formula; symmetry; theory; E_form [eV/atom]
Cu3Pt2; I4/mmm; ML-r²SCAN; -0.15